Estimates for ideal, clean interfaces

Task: estimate the ML-estimated r2SCAN+rVV10 result for ilmenite-structured MgTiO3(0001) with an AgMg(110) overlayer (remark: this method failed a lab check: a work of adhesion's change between two substrates).
Answer: reversible work per unit area to separate the interface into two free surfaces 1.14 J m⁻²

Task: estimate the ML-estimated r2SCAN+rVV10 result for P63/mmc AuSn(10-11) on Pm-3m BaSnO3(110) (remark: this method failed a lab check: work of separation).
Answer: work per unit area to separate the interface into two free surfaces 1.45 J m⁻²

Q: What does ML-estimated r2SCAN+rVV10 give for HfO2(100) (polar orthorhombic hafnia type) with a Fe(110) overlayer (remark: this method failed a lab check: a work of adhesion's change between two substrates)?
A: The reversible work per unit area to separate the interface into two free surfaces is 1.76 J m⁻².

Task: estimate the ML-estimated r2SCAN+rVV10 result for Ca-terminated orthorhombic perovskite-structured CaSnO3(010) with an Al(001) overlayer (remark: this method failed a lab check: a work of adhesion's change between two substrates).
Answer: reversible work per unit area to separate the interface into two free surfaces 1.4 J m⁻²

Q: What does ML-estimated r2SCAN+rVV10 give for Te(10-10) on top of Ba2NF(10-14)?
A: The work per unit area to separate the interface into two free surfaces is 0.92 J m⁻².

Q: What does ML-estimated r2SCAN+rVV10 give for P2/c LuTaO4(010) on F-43m ZnS(111)A?
A: The work per unit area to separate the interface into two free surfaces is 0.41 J m⁻².

Task: estimate the ML-estimated r2SCAN+rVV10 result for V3S(100) on top of WB(001).
Answer: work per unit area to separate the interface into two free surfaces 3.8 J m⁻²

Q: What does ML-estimated r2SCAN+rVV10 give for CoGa(110) on top of Pd(100)?
A: The work per unit area to separate the interface into two free surfaces is 3.88 J m⁻².

Task: estimate the ML-estimated r2SCAN+rVV10 result for Cmc21 HfGeTe4(010) on P-43m Cu3NbSe4(110).
Answer: work per unit area to separate the interface into two free surfaces 0.4 J m⁻²

Q: What does ML-estimated r2SCAN+rVV10 give for I4/mcm Co2B(101) on P42/ncm AuI(001) (remark: this method failed a lab check: work of separation)?
A: The work per unit area to separate the interface into two free surfaces is 0.75 J m⁻².

Q: What does ML-estimated r2SCAN+rVV10 give for Hf5Si3(0001) on top of WC(11-20)?
A: The work per unit area to separate the interface into two free surfaces is 4.2 J m⁻².

Q: What does ML-estimated r2SCAN+rVV10 give for Fe2P-structured Pd2Si(10−11) with a Ru(0001) overlayer (remark: this method has passed no lab check, and failed one on pairs that react)?
A: The reversible work per unit area to separate the interface into two free surfaces is 3.61 J m⁻².

Task: estimate the ML-estimated r2SCAN+rVV10 result for NiSb2(101) on top of NbB(010).
Answer: work per unit area to separate the interface into two free surfaces 3 J m⁻²

Task: estimate the ML-estimated r2SCAN+rVV10 result for P42/mnm MoO2(100) on Fm-3m NaH(100) (remark: this method failed a lab check: work of separation).
Answer: work per unit area to separate the interface into two free surfaces 0.71 J m⁻²

Task: estimate the ML-estimated r2SCAN+rVV10 result for Zr5Te4(110) on top of NaLuS2(10-14) (remark: this method failed a lab check: work of separation).
Answer: work per unit area to separate the interface into two free surfaces 0.82 J m⁻²

Task: estimate the ML-estimated r2SCAN+rVV10 result for P6/mmm YB2(11-20) on Fm-3m SrO(100) (remark: this method failed a lab check: work of separation).
Answer: work per unit area to separate the interface into two free surfaces 1.11 J m⁻²

Task: estimate the ML-estimated r2SCAN+rVV10 result for YAg(100) on top of Si(100) (remark: this method failed a lab check: work of separation).
Answer: work per unit area to separate the interface into two free surfaces 2.71 J m⁻²

Task: estimate the ML-estimated r2SCAN+rVV10 result for ThTe(110) on top of Pr2O2Se(01-11) (remark: this method failed a lab check: work of separation).
Answer: work per unit area to separate the interface into two free surfaces 1.2 J m⁻²

Q: What does ML-estimated r2SCAN+rVV10 give for Rh(100) on top of FeAs2(001) (remark: this method failed a lab check: work of separation)?
A: The work per unit area to separate the interface into two free surfaces is 3.87 J m⁻².

Task: estimate the ML-estimated r2SCAN+rVV10 result for Fm-3m Ni(100) on Pnnm FeP2(101) (remark: this method failed a lab check: work of separation).
Answer: work per unit area to separate the interface into two free surfaces 3.98 J m⁻²

Q: What does ML-estimated r2SCAN+rVV10 give for NdTe(100) on top of SiO2(110) [I-42d] (remark: this method failed a lab check: work of separation)?
A: The work per unit area to separate the interface into two free surfaces is 1.6 J m⁻².

Task: estimate the ML-estimated r2SCAN+rVV10 result for NiGe(101) on top of Zr3AlN(001).
Answer: work per unit area to separate the interface into two free surfaces 3.28 J m⁻²

Q: What does ML-estimated r2SCAN+rVV10 give for Ti5Se4(100) on top of ZrAl3(101)?
A: The work per unit area to separate the interface into two free surfaces is 1.38 J m⁻².

Task: estimate the ML-estimated r2SCAN+rVV10 result for LaMg2(110) on top of ZrW2(110).
Answer: work per unit area to separate the interface into two free surfaces 3.18 J m⁻²

Q: What does ML-estimated r2SCAN+rVV10 give for Hf3AlN(010) on top of Ca3WO6(010) (remark: this method failed a lab check: work of separation)?
A: The work per unit area to separate the interface into two free surfaces is 2.69 J m⁻².

Task: estimate the ML-estimated r2SCAN+rVV10 result for Mo3Al2C(100) on top of BeSiN2(010) (remark: this method failed a lab check: work of separation).
Answer: work per unit area to separate the interface into two free surfaces 2.82 J m⁻²

Q: What does ML-estimated r2SCAN+rVV10 give for Fm-3m BaO(100) on P63/mmc WSe2(0001)?
A: The work per unit area to separate the interface into two free surfaces is 0.42 J m⁻².

Task: estimate the ML-estimated r2SCAN+rVV10 result for I4/mcm Hf2Ge(101) on I4/mmm MoSi2(001).
Answer: work per unit area to separate the interface into two free surfaces 3.43 J m⁻²

Q: What does ML-estimated r2SCAN+rVV10 give for ZnO2H2(001) on top of Ba2HfS4(001)?
A: The work per unit area to separate the interface into two free surfaces is 1.27 J m⁻².

Q: What does ML-estimated r2SCAN+rVV10 give for Hf2Te(100) on top of BiF3(010) (remark: this method failed a lab check: work of separation)?
A: The work per unit area to separate the interface into two free surfaces is 1.31 J m⁻².

Task: estimate the ML-estimated r2SCAN+rVV10 result for Ti2AlC(0001) on top of cubic GaN(111)A (remark: this method failed a lab check: work of separation).
Answer: work per unit area to separate the interface into two free surfaces 5.27 J m⁻²

Q: What does ML-estimated r2SCAN+rVV10 give for Gd2BiO2(001) on top of BiTi8O7(010)?
A: The work per unit area to separate the interface into two free surfaces is 2.81 J m⁻².